Provenance: each value below was estimated by a machine-learned model emulating the named method, and none was calculated or measured. Some random noise has been added.

The table lists the estimated r2SCAN work of adhesion (energy per area to part the interface into relaxed surfaces, leaving the impurity where the energy is lower) for the Sb(0001)/Nb-ended NbB2(0001) (aluminium diboride structure) interface with H at an areal density of 5.5 nm^-2 (remark: not checked against measurements) as about 1.0 J/m2.
With estimated r2SCAN, the solute segregation energy (energy with the dopant at its preferred interface site less that with it in the semiconductor) for the Sb/Si(111) heterointerface hosting N substituting for Si (remark: an idealized interface) is -1.2 eV.
For the pair binding strength (energy by which the neutral pair lies below its separate neutral constituents) for S on the N sublattice with H on the N sublattice as its nearest neighbour in wurtzite GaN, the estimated HSE06 value is 1.9 eV.
The predicted complex binding energy (sum of the two neutral formation energies minus that of the neutral pair) for monolayer MoSe2 containing substitutional Ag on the Mo site and an adsorbed Cr atom as nearest neighbours, using estimated HSE06, is 3.0 eV.
